These calculated values have been blurred a little, so none is exact

approximate HSE06 run on Al2O3 (space group R-3c), interstitial Mo atom [+3], corundum, unpaired electrons: 3 (remark: 1 of the search's elastic bands or relaxations gave no result, which could hide a lower path) finished: migration barrier (along [0 0 1]) = 4.15 eV
approximate r2SCAN run on hafnon, HfSiO4, In atom at an interstitial site with charge +1 finished: migration enthalpy (along [0 0 1]) = 0.1 eV
approximate r2SCAN run on Si (space group Fd-3m), Si-site Sb with an adjacent Si vacancy in charge state -1, diamond-cubic finished: migration barrier (in all three dimensions) = 1.24 eV
approximate r2SCAN run on LaAlO3 (space group R-3c), Mn_i carrying total charge +2, rhombohedral, unpaired electrons: 3 finished: migration barrier (in all three dimensions) = 2.34 eV
approximate r2SCAN run on YOF (space group R-3m), Li migration by the interstitial mechanism, rhombohedral, charge +1 (remark: The lowest form's or the saddle's largest moves, in the smaller cell and then in HSE06, add up to over 0.8 Å, so HSE06's value is less sure) finished: migration barrier (within the (0 0 1) plane) = 1.81 eV
approximate r2SCAN run on β-Ga2O3, Mn_int in charge state +2, unpaired electrons: 5 finished: hopping barrier for long-range diffusion (along [0 1 0]) = 0.38 eV
approximate r2SCAN run on SiGe (space group F-43m), interstitial Ag diffusion, ordered zinc-blende, charge +1 finished: diffusion barrier (in all three dimensions) = 0.54 eV
approximate HSE06 run on GaP (space group F-43m), -1 state of diffusing As interstitials, zinc-blende finished: kinetic barrier to long-range diffusion (in all three dimensions) = 1.46 eV